Approximate values from a learned model for materials that may not exist (not simulated directly)

Hg3Rb2S8Sn2 (space group P-1) | ML-r2SCAN+rVV10 (remark: without LO-TO splitting) | highest optical phonon frequency at Γ: 380 cm-1
F12Ho2Mg3Na3 (space group Ia-3d) | ML-DFT (r2SCAN) (remark: without LO-TO splitting) | highest optical phonon frequency at Γ: 517 cm-1
Cu3HfMnO6Sc (space group P21/m) | ML-r2SCAN+U (remark: without LO-TO splitting) | highest optical phonon frequency at Γ: 724 cm-1
AsF5Hg (space group C2/c) | ML-r2SCAN+rVV10 (remark: without LO-TO splitting) | highest optical phonon frequency at Γ: 636 cm-1
Na2O6Po2Zn (space group C2/m) | ML-DFT (r2SCAN) (remark: without LO-TO splitting) | highest optical phonon frequency at Γ: 566 cm-1
Ca4PF5 (space group Immm) | ML-DFT (r2SCAN) (remark: without LO-TO splitting) | highest optical phonon frequency at Γ: 406 cm-1
potassium tritelluride (space group Cmc21) | ML-HSEsol (remark: without LO-TO splitting) | highest optical phonon frequency at Γ: 174 cm-1
Cu2O3Rh9Sc6 (space group P21) | ML-hybrid DFT (HSE06) (remark: without LO-TO splitting) | highest optical phonon frequency at Γ: 490 cm-1
Be2S3Sb2Sr4 (space group P-3m1) | ML-DFT (r2SCAN) (remark: without LO-TO splitting) | highest optical phonon frequency at Γ: 531 cm-1
O48Sc7TcW12 (space group P1) | ML-r2SCAN+rVV10 (remark: without LO-TO splitting) | highest optical phonon frequency at Γ: 1036 cm-1
AsMg6PSb2 (space group P21/c) | ML-r2SCAN+rVV10 (remark: without LO-TO splitting) | highest optical phonon frequency at Γ: 359 cm-1
Tl2C2O4 (space group P21/c) | ML-DFT (r2SCAN) (remark: without LO-TO splitting) | highest optical phonon frequency at Γ: 1617 cm-1
Bi5Cl2O16Sr2Y5 (space group P1) | ML-DFT (r2SCAN) (remark: without LO-TO splitting) | highest optical phonon frequency at Γ: 652 cm-1
BiRbTe2 (space group R-3m) | ML-r2SCAN+rVV10 (remark: without LO-TO splitting) | highest optical phonon frequency at Γ: 132 cm-1
Ag2B3S4F3 (space group P212121) | ML-DFT (r2SCAN) (remark: without LO-TO splitting) | highest optical phonon frequency at Γ: 1187 cm-1
B6Hf4Li (space group P-6m2) | ML-DFT (r2SCAN) (remark: without LO-TO splitting) | highest optical phonon frequency at Γ: 804 cm-1